According to ML-DFT-r2SCAN, Ca7MgZr8O34 (P4/n) (at 300 K) has a phonon thermal conductivity κph in grains of size 100 nm of 2.04 W/m-K. According to ML-DFT-r2SCAN, Sr3VN3 (Cmcm) (at 300 K) has a phonon thermal conductivity κph in grains of size 100 nm of 2.66 W/m-K. At the ML-DFT-r2SCAN level, monoclinic TiAs₂O₄ (P2₁/c) (evaluated at temperature T = 300 K) shows a phonon thermal conductivity κph in grains of size 100 nm of 2.58 W/m-K. At the ML-DFT-r2SCAN level, rhombohedral ThLiNSe (R32) (evaluated at temperature T = 300 K) shows a phonon thermal conductivity κph in grains of size 100 nm of 3.49 W/m-K. At the ML-DFT-r2SCAN level, monoclinic Mn₃Na₂S₄ (P2/c) (evaluated at temperature T = 300 K) shows a phonon thermal conductivity κph in grains of size 100 nm of 1.02 W/m-K. At the ML-r²SCAN+U level, trigonal SnRe₃InAl₄Mn₃F₂₄ (P312) (evaluated at temperature T = 300 K) shows a phonon thermal conductivity κph in grains of size 100 nm of 0.92 W/m-K. At the ML-DFT-r2SCAN level, TmNiAs (F-43m) (at 300 K) shows a phonon thermal conductivity κph in grains of size 100 nm of 5.4 W/m-K. According to ML-DFT-r2SCAN, trigonal Ti₂Al₂SrO₈ (P-3c1) (evaluated at temperature T = 300 K) has a phonon thermal conductivity κph in grains of size 100 nm of 4.10 W/m-K. According to ML-DFT-r2SCAN, monoclinic PbBaO₂ (P2₁/c) (evaluated at temperature T = 300 K) has a phonon thermal conductivity κph in grains of size 100 nm of 1.23 W/m-K. According to ML-r²SCAN+U, orthorhombic Ni₂Gd₂O₅ (Pnma) (evaluated at temperature T = 300 K) has a phonon thermal conductivity κph in grains of size 100 nm of 3.05 W/m-K. According to ML-r²SCAN+rVV10, orthorhombic Si₃As₂Se₃ (Cmc2₁) (evaluated at temperature T = 300 K) has a phonon thermal conductivity κph in grains of size 100 nm of 3.03 W/m-K. At the ML-r²SCAN+rVV10 level, monoclinic MgCs₂S₃ (Cc) (evaluated at temperature T = 300 K) shows a phonon thermal conductivity κph in grains of size 100 nm of 0.55 W/m-K. At the ML-DFT-r2SCAN level, rhombohedral BaPtGa₂O₆ (R-3) (evaluated at temperature T = 300 K) shows a phonon thermal conductivity κph in grains of size 100 nm of 4.8 W/m-K. According to ML-r²SCAN+rVV10, orthorhombic ZnBeTe₂ (Cmme) (evaluated at temperature T = 300 K) has a phonon thermal conductivity κph in grains of size 100 nm of 4.5 W/m-K. At the ML-DFT-r2SCAN level, Ca7Be2N6 (C2/m) (at 300 K) shows a phonon thermal conductivity κph in grains of size 100 nm of 2.79 W/m-K. At the ML-r²SCAN+rVV10 level, triclinic MgTa₂F₁₂ (P-1) (evaluated at temperature T = 300 K) shows a phonon thermal conductivity κph in grains of size 100 nm of 1.13 W/m-K.